Machine-learning estimates, not calculations

Crystal; Space group; System; Functional; Remark; Result
3C-SiC; -; interstitial Co diffusion, doubly positive; ML-estimated DFT (r2SCAN); -; migration barrier 2.39 eV
tetragonal SrTiO3; I4/mcm; P substitutional on Ti adjacent to an O antisite on the Ti site; surrogate hybrid DFT (HSE06); shallow levels aren't counted; E_CBM - E(1-/1+) 0.6 eV